None of the values below was calculated or measured; each is a machine-learned estimate of what the named method would yield. Some random noise has been added.

Modelling a vacancy decorated with one Mg and two Al on adjacent substitutional sites in Ge with ML-HSE06 hybrid DFT, one finds that the cluster binding energy (isolated neutral vacancy and dopants minus the neutral cluster) is about 2.3 eV.
If ML-HSE06 hybrid DFT is used for the Na interstitial bound to a single Bi3V defect in diamond cubic Si (Fd$\bar{3}$m, No. 227) (remark: all defects neutral), the resulting interstitial trapping energy is 1.25 eV.
If you need the interfacial dopant segregation energy for interstitial Na at the interface that Si (111) forms with ZrC (rock salt) (remark: an idealized interface), ML-r2SCAN meta-GGA gives 0.0 eV.
Within ML-HSE06 hybrid DFT, the E_b (positive means attraction) for neutral pair from neutral constituents for F in an interstitial position neighboring Sc in an interstitial position in silicon comes to 1.1 eV.
What does ML-HSE06 hybrid DFT give for the pair binding energy for neutral defects (isolated defects minus complex) of a Se-for-S substitution paired with a F-for-S substitution in zincblende ZnS? 0.28 eV.
At the ML-HSE06 hybrid DFT level, the binding energy (positive if they attract) (between neutral defects) for Ti on Hf's site next to interstitial Ti in HfSiO4 (I41/amd) is 2.5 eV.
The attachment energy (one extra neutral interstitial joining a neutral cluster, positive if bound) for one Ti atom in an interstitial position attached to a monovacancy with one Zn substituted in its first shell in elemental silicon-I, according to ML-HSE06 hybrid DFT, is 2.96 eV.
Here the total cluster binding energy for the vacancy-centred Mg2ZnV cluster in diamond cubic Si (remark: all defects neutral) is given by ML-HSE06 hybrid DFT as 5.5 eV.
What does ML-r2SCAN meta-GGA give for the segregation energy per dopant atom of the NiSi₂ (fluorite type)/SiGe (110) heterointerface hosting Ni at an interstitial site (remark: an idealized interface)? -1.2 eV.
The short answer is that the ML-HSE06 hybrid DFT binding energy E<sub>b</sub> (energy released on pairing) for neutral pair from neutral constituents for substitutional Fe neighboring substitutional Ge in Si-I is 0.0 eV.
Question: For Ir (111) bonded to KCl (001) with S at a dose of 8.2e14 cm^-2 in between (remark: not checked against measurements), what is the relaxed separation work (lower of the values for leaving the impurity on the film or on the substrate) in ML-r2SCAN meta-GGA? Answer: 0.01 J m⁻².
For the Cu<sub>i</sub>–N<sub>i</sub> pair in C-type Sc<sub>2</sub>O<sub>3</sub>, the binding energy of the complex for neutral defects (positive means attraction) expected from ML-HSE06 hybrid DFT is 3.9 eV.
The ML-r2SCAN meta-GGA segregation energy (negative when the best interface site is more stable than a site inside the semiconductor) for a single S interstitial in the interfacial region of a-Zr₀.₇La₀.₃O₁.₈₅/Si (100) (remark: an idealized interface; a learned potential made the glass) is -1.90 eV.
[ML-HSE06 hybrid DFT] The E_bind (positive means attraction) for neutral pair from neutral constituents for Na on Ge's site next to Si on Ge's site in diamond-cubic Ge (Fd-3m) is about 0.2 eV.
Density functional theory with ML-HSE06 hybrid DFT puts the binding energy (positive = bound) for neutral pair from neutral constituents for As on Si's site next to interstitial Ag in zinc-blende SiGe (F-43m, an ordered alloy) at about 0.46 eV.
